a-GeAsS (atomic ratio Ge:As:S = 21:30:49) by ML-r2SCAN+D3 (remark: a learned potential made the glass) → formation energy per atom (ΔE_f) -0.12 eV atom⁻¹
a-Ge–Y–O–N (21.1 at.% Ge, 19.5 at.% Y, 35.7 at.% O and 23.8 at.% N) by ML-r²SCAN (remark: a learned potential made the glass) → formation energy per atom (ΔE_f) -2.17 eV atom⁻¹
amorphous Si53La37Sc10 oxynitride with 16% N by ML-r²SCAN (remark: a learned potential made the glass) → formation energy per atom (ΔE_f) -3.01 eV atom⁻¹
a-SiS (atomic ratio Si:S = 13:87) by ML-r2SCAN+D3 (remark: a learned potential made the glass) → formation energy per atom (ΔE_f) -0.21 eV atom⁻¹
amorphous Si59Ge6Se24Zr11 by ML-r2SCAN+D3 (remark: a learned potential made the glass) → formation energy per atom (ΔE_f) -0.46 eV atom⁻¹
amorphous Al76Sr18Si6 oxide by ML-r²SCAN (remark: a learned potential made the glass) → formation energy per atom (ΔE_f) -3.17 eV atom⁻¹
amorphous Si79Ta16Sc5 oxynitride with 39% N by ML-r²SCAN (remark: a learned potential made the glass) → formation energy per atom (ΔE_f) -2.12 eV atom⁻¹
amorphous As70Mg30 oxide by ML-r²SCAN (remark: a learned potential made the glass) → formation energy per atom (ΔE_f) -2.17 eV atom⁻¹
a-GeSiAsSeS (atomic ratio Ge:Si:As:Se:S = 41:9:4:6:40) by ML-r2SCAN+D3 (remark: a learned potential made the glass) → formation energy per atom (ΔE_f) -0.20 eV atom⁻¹
a-SiSbSe (atomic ratio Si:Sb:Se = 16:32:52) by ML-r2SCAN+D3 (remark: a learned potential made the glass) → formation energy per atom (ΔE_f) -0.21 eV atom⁻¹
amorphous Ti35Y28Si24Ta13 oxide by ML-r²SCAN (remark: a learned potential made the glass) → formation energy per atom (ΔE_f) -3.19 eV atom⁻¹
a-Si–Sr–O (23.7 at.% Si, 14.5 at.% Sr and 61.8 at.% O) by ML-r²SCAN (remark: a learned potential made the glass) → formation energy per atom (ΔE_f) -3.09 eV atom⁻¹